Values estimated by a neural network for known or invented materials (not calculations):

- FeSbO$_4$ [No. 15], antisite iron on the antimony sublattice (FeSb), in the growth limit that most favours this defect: ML-r2SCAN with HSE06 band edges (remark: further charges may be stable) formation energy with the Fermi level at midgap 2.0 eV
- Al2MnGa [I4/mmm], (112) surface: ML-DFT (r2SCAN) meta-GGA (r2SCAN) adsorption energy for *H -0.1 eV
- Li$_2$CeYTe$_4$ [No. 10]: ML-r2SCAN+rVV10 hole effective mass 6 m₀
- Zn5TeS4 [I-4], (101) surface: ML-DFT (r2SCAN) surface energy per unit area 0.5 J/m^2
- Zn$_3$Zr$_2$O$_7$ (041) surface [No. 36]: ML-DFT (r2SCAN) surface energy per unit area 1.3 J/m^2
- Sc$_{14}$B$_8$H$_4$N$_5$ [No. 160]: ML-DFT (r2SCAN) ΔH$_f$ -1.2 eV per atom
- Ca$_2$NbN$_3$ [No. 15], niobium vacancy (VNb), in the growth limit that most favours this defect: ML-r2SCAN with HSE06 band edges (remark: further charges may be stable) formation energy with the Fermi level at midgap 4.5 eV
- Cu$_5$S$_4$ [No. 160]: ML-hybrid DFT (HSE06) estimated band gap 0.0 eV
- ML Bi$_2$Te$_3$ contacted by In(001): ML-r2SCAN+rVV10 with HSE06 band edges (remark: this method failed a lab check) electron Schottky barrier -0.7 eV
- LaHoCuTiO$_6$ [No. 4]: ML-r2SCAN+U modulus of elasticity in shear 72 GPa
- PbPdSe (302) surface [No. 198]: an ML model of the study of adsorption in HSE06+D4 (starting from r2SCAN's structures) HSE06-D4 adsorption energy of CO -1.0 eV
- amorphous Bi-doped Ta$_2$O$_5$ (16 cation % Bi): ML-r2SCAN+rVV10 (remark: a learned potential made the glass) energy of formation ΔE$_f$ -2.8 eV per atom